Surrogate-model predictions

Calculations on the As_Ga-I_N associate in wurtzite GaN (P6₃mc) with ML-predicted hybrid DFT (HSE06) yield a pairing energy (positive = bound) for As_Ga²⁺ + I_N²⁺ → (As_Ga-I_N)⁴⁺ of -1.75 eV.
With ML-estimated hybrid DFT (HSE06), we obtain for Ag on Ge's site next to interstitial F in zinc-blende SiGe (F-43m) (an ordered alloy) a pairing energy (positive = bound) for Ag_Ge⁻ + Fᵢ⁺ → (Ag_Ge-Fᵢ)⁰ of 0.95 eV.
With surrogate hybrid DFT (HSE06), we obtain for the Al_Si-Be_Si associate in diamond cubic Si (Fd3̄m) a pairing energy (positive = bound) for Al_Si⁻ + Be_Si²⁻ → (Al_Si-Be_Si)³⁻ of -1.14 eV.
With surrogate hybrid DFT (HSE06), we obtain for a pair made of potassium in an interstitial position and vanadium in an interstitial position in α-Al₂O₃ a pairing energy (positive = bound) for Kᵢ⁺ + vanadiumᵢ²⁺ → (Kᵢ-vanadiumᵢ)³⁺ of -0.57 eV.
With ML-hybrid DFT (HSE06), we obtain for the P_Zn-Hᵢ associate in cubic ZnS a pairing energy (positive = bound) for neutral pair from neutral constituents of 2.39 eV.
Calculations on the Zn_Si-Hᵢ associate in 4H-SiC (P6₃mc) with ML-predicted hybrid DFT (HSE06) yield a pairing energy (positive = bound) for Zn_Si²⁻ + Hᵢ⁺ → (Zn_Si-Hᵢ)⁻ of 2.33 eV.
Calculations on the Li_Si-Zn_Si associate in low quartz (SiO₂) with ML-estimated hybrid DFT (HSE06) yield a pairing energy (positive = bound) for Fermi energy at the conduction band edge of -3.04 eV.
Calculations on the Lu_Hf-Nᵢ associate in monoclinic HfO₂ with surrogate hybrid DFT (HSE06) yield a pairing energy (positive = bound) for Lu_Hf⁻ + Nᵢ⁰ → (Lu_Hf-Nᵢ)⁻ of 0.23 eV.
Calculations on the Na_Zn-Sr_Zn associate in wurtzite ZnO with ML-hybrid DFT (HSE06) yield a pairing energy (positive = bound) for neutral pair from neutral constituents of 0.16 eV.
With ML-hybrid DFT (HSE06), we obtain for the V_Al-Naᵢ associate in wurtzite AlN a pairing energy (positive = bound) for V_Al⁰ + Naᵢ⁺ → (V_Al-Naᵢ)⁺ of 1.36 eV.
Calculations on the Si_O-Oᵢ associate in monoclinic ZrO₂ (P2₁/c) with ML-hybrid DFT (HSE06) yield a pairing energy (positive = bound) for Si_O⁰ + Oᵢ²⁻ → (Si_O-Oᵢ)²⁻ of 1.46 eV.
Calculations on the La_Ga-Se_As associate in ZB GaAs with estimated hybrid DFT (HSE06) yield a pairing energy (positive = bound) for La_Ga⁰ + Se_As⁺ → (La_Ga-Se_As)⁺ of 0.22 eV.